Surrogate-model predictions

ML-predicted r²SCAN+rVV10 gives Pm-3m PdCu3(110) on F-43m ZnS(100) (remark: this method failed a lab check: work of separation) a work per unit area to separate the interface into two free surfaces of 1.79 J/m².